Surrogate-model predictions for real and hypothetical materials:

ScCuAl (space group No. 74) was studied in ML-r2SCAN meta-GGA, where its bulk elastic modulus equals 106 GPa.
ZrSc$_{5}$FeCo$_{3}$B$_{5}$ (space group No. 225) was studied in ML-r2SCAN meta-GGA, where its bulk elastic modulus equals 142 GPa.